Surrogate-model predictions

Ti on Si's site next to interstitial vanadium (V, which isn't a vacancy) in 4H-SiC (P63mc) was studied in ML-predicted HSE06 (remark: shallow levels aren't counted), where its transition level above valence band (+3/+2) equals 0.53 eV.
Within ML-estimated HSE06, carbon in place of one oxygen atom paired with chlorine in place of one oxygen atom in bixbyite In2O3 (remark: shallow levels aren't counted) is found to have a location of ε(+3/+1) above the valence band edge of 2.39 eV.
A complex of Ca substituting for Zr and substitutional Ca on the Zr sublattice in HfZrO4 (Pc) (an ordered alloy) was studied in surrogate HSE06 (remark: shallow levels aren't counted), where its location of ε(-2/-4) above the valence band edge equals 1.7 eV.
Within ML-estimated HSE06, the first-neighbour pair formed by a single S atom replacing O and interstitial Cl in α-Al2O3 (R-3c) (remark: shallow levels aren't counted) is found to have a position of the +2/+1 level above the VBM of 1.47 eV.
Within ML-HSE06, substitutional Ni on the Ge site and a single Sr atom replacing Ge side by side in alpha-quartz GeO2 (P3121) (remark: shallow levels aren't counted) is found to have a E(+2/+1) − E_VBM of 0.68 eV.
Lu replacing a Mg atom next to a K_i interstitial in rock-salt MgO was studied in ML-estimated HSE06 (remark: shallow levels aren't counted), where its ε(+1/0) − E_V equals 6.17 eV.
The Cu_B-F_N pair in bulk hexagonal BN was studied in surrogate HSE06 (remark: shallow levels aren't counted), where its energy of the 0/-1 transition above the valence band top equals 3.22 eV.
Within ML-HSE06, a nearest-neighbor pair of interstitial Co and Al replacing a Zr atom in monoclinic ZrO2 (remark: shallow levels aren't counted) is found to have a E(0/-1) − E_VBM of 4.14 eV.
The Al_C-Pt_C pair in C (Fd-3m) was studied in ML-predicted HSE06 (remark: shallow levels aren't counted), where its ε(-1/-2) − E_V equals 4.49 eV.
A single C atom replacing Ga and a single O interstitial on neighbouring sites in α-GaN was studied in surrogate HSE06 (remark: shallow levels aren't counted), where its energy of the +2/+1 transition above the valence band top equals 0.26 eV.
Interstitial O directly beside a single Mg atom replacing Hf in o-HfO2 (Pca21) was studied in estimated HSE06 (remark: shallow levels aren't counted), where its transition level above valence band (+1/0) equals 0.95 eV.
Ag on Si's site next to B on Si's site in Si2N2O (Cmc21) was studied in ML-HSE06 (remark: shallow levels aren't counted), where its transition level above valence band (-3/-4) equals 4.33 eV.
Within estimated HSE06, the 1NN complex of O at an interstitial site with Sb at a site normally held by Ga in β-Ga2O3 (remark: shallow levels aren't counted) is found to have a position of the 0/-2 level above the VBM of 4.14 eV.
The Ca_Al-P_N pair in wurtzite AlN was studied in ML-predicted HSE06 (remark: shallow levels aren't counted), where its +3/+2 ionization level above the VBM equals 0.95 eV.
Nb at a site normally held by Ga with substitutional Be on the Ga site as its nearest neighbour in zinc-blende GaAs (F-43m) was studied in ML-estimated HSE06 (remark: shallow levels aren't counted), where its ε(0/-1) referenced to the valence band edge equals 0.98 eV.
Within ML-estimated HSE06, substitutional strontium on the indium sublattice beside a Si_P substitution in ZB InP (remark: shallow levels aren't counted) is found to have a +1/0 thermodynamic level (from VBM) of 0.1 eV.
Within estimated HSE06, the O_Si-V_Si pair in alpha-quartz SiO2 (P3221) (remark: shallow levels aren't counted) is found to have a position of the -1/-2 level above the VBM of 4.16 eV.
Beryllium substituting for hafnium paired with a Mo_Si substitution in HfSiO4 (I41/amd) was studied in ML-HSE06 (remark: shallow levels aren't counted), where its ε(-3/-4) − E_V equals 7.11 eV.
Substitutional Ti on the In sublattice beside Ca at an In site in crystalline InGaZnO4, with Ga and Zn ordered in rows was studied in ML-estimated HSE06 (remark: shallow levels aren't counted), where its ε(+1/0) referenced to the valence band edge equals 0.17 eV.
Ca substituting for Ti immediately neighbouring substitutional Nb on the Ti site in anatase TiO2 was studied in ML-predicted HSE06 (remark: shallow levels aren't counted), where its +1/-1 level relative to the VBM equals 1.16 eV.
Within ML-predicted HSE06, the nearest-neighbour configuration of an interstitial Co atom and the W interstitial in bulk 2H-WS2 (remark: shallow levels aren't counted) is found to have a +1/0 level relative to the VBM of 0.89 eV.
Within surrogate HSE06, the first-neighbour pair formed by the C_O substitutional defect and the Ge-on-Sn substitution in romarchite (SnO) (remark: shallow levels aren't counted) is found to have a +4/0 level relative to the VBM of 0.27 eV.
Hf on Mo's site next to Re on Mo's site in 2H-MoS2 (P63/mmc) was studied in ML-HSE06 (remark: shallow levels aren't counted), where its transition level above valence band (0/-1) equals 0.2 eV.
Within estimated HSE06, the Ge_Al-V_La complex in rhombohedral LaAlO3 (remark: shallow levels aren't counted) is found to have a transition level above valence band (+2/+1) of 0.2 eV.